Machine-learning estimates, not calculations

When the Cr_i defect in the first coordination shell of Mg occupying one Si site in zinc-blende SiGe (an ordered alloy) is calculated with surrogate HSE06 (remark: shallow levels aren't counted), the transition level above valence band (0/-1) is 0.76 eV. We ran surrogate HSE06 on Sr at a site normally held by Zr immediately neighbouring C at a site normally held by Zr in monoclinic ZrO2 and found that its binding energy (positive if they attract) (Fermi level at mid-gap) is 1.11 eV. When the In_Zn–V_Zn complex in charge state -1 in wurtzite ZnO is calculated with surrogate HSE06, the energy barrier for diffusion (excluding formation) is 1.27 eV. We ran estimated HSE06 on Zn on Y's site next to a vacancy of O in cubic Y2O3 [Ia-3] and found that its energy gain upon Zn_Y(-1) + v_O(+2) → Zn_Y–v_O(+1) is 1.64 eV. We ran ML-HSE06 on the nearest-neighbour configuration of a single Si atom replacing O and one Na atom in place of a host Sn atom in tetragonal SnO and found that its E_B (neutral) is 0.95 eV. We ran surrogate HSE06 on Be in place of one Cd atom paired with a Li_i interstitial in zinc-blende CdTe and found that its binding energy of the pair in charge state +1 is -0.01 eV. We ran ML-HSE06 on the N-on-O substitution and substitutional Mo on the La site on neighbouring sites in hexagonal La2O3 [P-3m1] and found that its stabilization energy of the pair in Mo_La(+3) + N_O(+1) → Mo_La–N_O(+4) is 0.74 eV. We ran ML-estimated HSE06 on substitutional Lu on the Ga site as a nearest neighbour of P occupying one Ga site in wurtzite GaN and found that its binding energy (attraction positive) for Lu_Ga(0) + P_Ga(+2) → Lu_Ga–P_Ga(+2) is 0.24 eV. We ran ML-predicted HSE06 on a nearest-neighbor pair of a Sr atom occupying a B site and substitutional La on the B sublattice in hexagonal BN (remark: shallow levels aren't counted) and found that its (+2/+1) level measured from the valence band maximum is 0.63 eV. We ran ML-predicted HSE06 on Ag occupying one Hf site immediately neighbouring a single Te atom replacing O in polar orthorhombic HfO2 (remark: shallow levels aren't counted) and found that its +1/-1 ionization level above the VBM is 2.21 eV. We ran estimated HSE06 on Ag on C's site next to N on Si's site in 4H-SiC [P63mc] and found that its energy released by the reaction Ag_C(-1) + N_Si(+1) → Ag_C–N_Si(0) is 3.15 eV. When Ag replacing a Si atom paired with Ni in place of one Si atom in zircon, ZrSiO4 is calculated with surrogate HSE06 (remark: shallow levels aren't counted), the transition level for -1/-2 relative to the VBM is 2.19 eV. When I_Ti with a neighbouring V_Ti in TiSi2 [Fddd] (C54) is calculated with ML-predicted r2SCAN, the kinetic barrier to long-range diffusion is 4.24 eV. When C occupying one O site in the first coordination shell of a single Be atom replacing Al in corundum (Al2O3) is calculated with surrogate HSE06, the reaction energy gain for Be_Al(-1) + C_O(+3) → Be_Al–C_O(+2) is 2.81 eV. We ran ML-estimated HSE06 on the Pt_Ge-H_i complex in α-Ge (remark: shallow levels aren't counted) and found that its +1/0 thermodynamic level (from VBM) is 0.06 eV. We ran surrogate r2SCAN on migration of interstitial carbon in YOF [R-3m] (rhombohedral, charge +2) and found that its diffusion barrier is 1.13 eV. We ran ML-predicted HSE06 on a V_Ga vacancy next to a V_Ga vacancy in crystalline InGaZnO4, with Ga and Zn ordered in rows (remark: shallow levels aren't counted) and found that its charge transition level (0/-1) below the conduction band minimum is 1.32 eV. When the K-on-Ga substitution next to Ge at a site normally held by Ga in β-Ga2O3 is calculated with ML-estimated HSE06 (remark: shallow levels aren't counted), the (0/-1) level measured from the valence band maximum is 1.25 eV. We ran ML-estimated HSE06 on interstitial Fe beside a S atom occupying a Si site in silicon and found that its pair binding energy for a Fermi level at the valence band's top is -0.22 eV. We ran ML-estimated r2SCAN on the interstitial Sc atom in charge state +3 in HfZrO4 (ordered ferroelectric) and found that its migration barrier is 2.44 eV. When the Se_S–V_S complex in charge state +2 in ZnS [F-43m] (zinc-blende) is calculated with estimated r2SCAN, the activation energy for migration is 1.83 eV. We ran surrogate HSE06 on the Mo_Al substitutional defect immediately neighbouring one Mn atom in place of a host Al atom in wurtzite AlN [P63mc] and found that its binding energy of the -1 complex is 0.45 eV. When vacancy-assisted I on O sites (with V_O) carrying total charge +1 in Sc2O3 (bixbyite) is calculated with ML-predicted r2SCAN, the activation energy for migration is 3.73 eV. When Mo on Ge's site next to P on O's site in rutile GeO2 is calculated with surrogate HSE06 (remark: shallow levels aren't counted), the position of the +7/+5 level above the VBM is 0.32 eV.